Machine-learning estimates, not calculations

With ML-predicted r²SCAN+rVV10, we obtain for P4/mmm TaRu(101) on P63/mmc Lu(10-11) a separation work of 3.66 J/m^2.

With ML-predicted r²SCAN+rVV10, we obtain for the Fm-3m TbAs(100)/I-42m Cu2ZnGeS4(001) interface (remark: this method failed a lab check: work of separation) a separation work of 0.88 J/m^2.

Calculations on the Fm-3m LaSe(100)/R-3c IrF3(10-11) interface with ML-predicted r²SCAN+rVV10 (remark: this method failed a lab check: work of separation) yield a separation work of 3.81 J/m^2.

Calculations on the Pm-3m Ba3SnO(110)/Fd-3m Gd2Sn2O7(110) interface with ML-predicted r²SCAN+rVV10 (remark: this method failed a lab check: work of separation) yield a separation work of 1.18 J/m^2.

Calculations on Pm-3m HoTl(110) on P63mc GaN(11-20) with ML-predicted r²SCAN+rVV10 (remark: this method failed a lab check: work of separation) yield a separation work of 1.9 J/m^2.

Calculations on the Ibam Ba2ZnAs2(010)/Cmce P(010) interface with ML-predicted r²SCAN+rVV10 yield a separation work of 0.6 J/m^2.

With ML-predicted r²SCAN+rVV10, we obtain for P63/mmc Dy(0001) on P42/mmc PtS(100) (remark: this method failed a lab check: work of separation) a separation work of 3.96 J/m^2.

Calculations on the P6/mmm CoSn(10-10)/Fm-3m Ag(111) interface with ML-predicted r²SCAN+rVV10 yield a separation work of 2.16 J/m^2.